Surrogate-model predictions

The Be_{Ge}–Si_{Ge} center in Ge (germanium) was studied in ML-DFT-HSE06, where its complex binding energy for neutral pair from neutral constituents (> 0 is attractive) equals -0.11 eV.